# Machine-learning estimates for known or invented materials (not simulated directly)

With ML-r2SCAN and HSE06, we obtain for Mg4CdSi12Hg3Ge4O40 [No. 1] a sub-bandgap reflectance of 0.0665.

With ML-HSE06, we obtain for Na2PtBr6 [No. 9] a sub-bandgap reflectance of 0.105.

With ML-r2SCAN, we obtain for Na2La2Zr3O10 [No. 139] a sub-bandgap reflectance of 0.106.

Calculations on Sr(PF6)F [No. 74] with ML-HSE06 yield a sub-bandgap reflectance of 0.0250.

Calculations on Mg3Zn3Ga4S12 [No. 146] with ML-HSE06 yield a sub-bandgap reflectance of 0.138.

Calculations on Na2Lu2Ti3O10 [No. 143] with ML-r2SCAN yield a sub-bandgap reflectance of 0.129.

Calculations on Al2SbP [No. 115] with ML-HSE06 yield a sub-bandgap reflectance of 0.242.

With ML-HSE06, we obtain for Ca2ZrMoO6 [No. 2] a sub-bandgap reflectance of 0.137.

With ML-HSE06, we obtain for CsHSe2O6F2 [No. 15] a sub-bandgap reflectance of 0.0438.

With ML-HSE06, we obtain for ZrP2S7 [No. 70] a sub-bandgap reflectance of 0.151.

With ML-HSE06, we obtain for NaLa(AsO4)F [No. 15] a sub-bandgap reflectance of 0.0660.

With ML-r2SCAN+U and HSE06, we obtain for SrZn2F6 [No. 162] a sub-bandgap reflectance of 0.0330.

Calculations on Ba2As6O11 [No. 1] with ML-HSE06 yield a sub-bandgap reflectance of 0.089.

Calculations on K2Na4ZnCd2O6 [No. 38] with ML-HSE06 yield a sub-bandgap reflectance of 0.078.

Calculations on InF3 [No. 167] with ML-HSE06 yield a sub-bandgap reflectance of 0.0356.

With ML-HSE06, we obtain for Sr2VN3 [P-1] a sub-bandgap reflectance of 0.163.

With ML-r2SCAN, we obtain for Ra5B4SO14 [No. 128] a sub-bandgap reflectance of 0.075.

Calculations on Sr3MnCuF11 [No. 64] with ML-r2SCAN and HSE06 yield a sub-bandgap reflectance of 0.0401.

Calculations on Mg4GeSi [No. 123] with ML-r2SCAN yield a sub-bandgap reflectance of 0.322.

With ML-r2SCAN, we obtain for Th(SeO3)(SeO4) [No. 169] a sub-bandgap reflectance of 0.070.

With ML-HSE06, we obtain for Co2(AsO4)Br [No. 11] a sub-bandgap reflectance of 0.097.

Calculations on Pb2As6O11 [P1] with ML-r2SCAN yield a sub-bandgap reflectance of 0.115.

Calculations on GeSiAl2Te6 [No. 1] with ML-r2SCAN yield a sub-bandgap reflectance of 0.243.

Calculations on SrBi6Se3S7 [No. 31] with ML-HSE06 yield a sub-bandgap reflectance of 0.299.

Calculations on Cd2CuF6 [No. 64] with ML-HSE06 yield a sub-bandgap reflectance of 0.0484.

Calculations on La2Ce4S3F12 [No. 166] with ML-HSE06 yield a sub-bandgap reflectance of 0.094.

With ML-r2SCAN and r2SCAN+rVV10, we obtain for CsCuMgS2 [No. 119] a sub-bandgap reflectance of 0.132.

With ML-HSE06, we obtain for LiSrTa2O6(ONa) [No. 40] a sub-bandgap reflectance of 0.105.

Calculations on PuCu2Se2 [I4/mmm] with ML-HSE06 yield a sub-bandgap reflectance of 0.283.

With ML-HSE06, we obtain for Rb2MoCl6 [C2/m] a sub-bandgap reflectance of 0.078.

With ML-HSE06, we obtain for KPrS2 [No. 9] a sub-bandgap reflectance of 0.129.

Calculations on Tl2CaUSe4 [P2/m] with ML-r2SCAN and r2SCAN+rVV10 yield a sub-bandgap reflectance of 0.216.